ML estimates for possibly hypothetical materials

Calculations on I41/amd YSi2(101) on Fm-3m MgS(100) with ML-r2SCAN+rVV10 with HSE06 band edges (remark: this method failed a lab check) yield an electron barrier height of 1.27 eV.
Calculations on cubic CoAl(100)/hexagonal CaIn2P2(0001) with ML-r2SCAN+rVV10 with HSE06 band edges (remark: this method failed a lab check) yield an electron barrier height of 1.10 eV.
Calculations on tetragonal W2B(001)/SiC(110) (F-43m) with ML-r2SCAN+rVV10 with HSE06 band edges (remark: this method failed a lab check) yield an electron barrier height of 0.48 eV.
Calculations on Pnma IrGe(011) on P63/m Si3N4(10-10) with ML-r2SCAN+rVV10 with HSE06 band edges (remark: this method failed a lab check) yield an electron barrier height of 4.09 eV.
Calculations on body-centered cubic Nb(100)/cubic Ag2O(110) with ML-r2SCAN+rVV10 with HSE06 band edges (remark: this method failed a lab check) yield an electron barrier height of 0.06 eV.
Calculations on I4/m Nb5Se4(110) on Pm-3m KHgF3(100) with ML-r2SCAN+rVV10 with HSE06 band edges (remark: this method failed a lab check) yield an electron barrier height of 0.09 eV.
With ML-r2SCAN+rVV10 with HSE06 band edges, we obtain for I4/mcm Cr5B3(001) on P63/mmc MoTe2(0001) (remark: this method failed a lab check) an electron barrier height of 0.43 eV.
Calculations on cubic TbHg(111)/high-temperature BaGeO3(001) with ML-r2SCAN+rVV10 with HSE06 band edges (remark: this method failed a lab check; 4f levels left out) yield an electron barrier height of 0.18 eV.
With ML-r2SCAN+rVV10 with HSE06 band edges, we obtain for cubic FeCo(110)/orthorhombic LaLuO3(001) (remark: this method failed a lab check) an electron barrier height of 2.96 eV.
With ML-r2SCAN+rVV10 with HSE06 band edges, we obtain for orthorhombic CuSe2(101)/orthorhombic perovskite GdGaO3(001) (remark: this method failed a lab check; 4f levels left out) an electron barrier height of 3.41 eV.
Calculations on B2 TbZn(100)/orthorhombic Ag2BaSnSe4(010) with ML-r2SCAN+rVV10 with HSE06 band edges (remark: this method failed a lab check; 4f levels left out) yield an electron barrier height of 0.43 eV.
Calculations on MAX-phase Ti2GaN(0001)/rhombohedral Ga7Te10(01-12) with ML-r2SCAN+rVV10 with HSE06 band edges (remark: this method failed a lab check) yield an electron barrier height of 0.85 eV.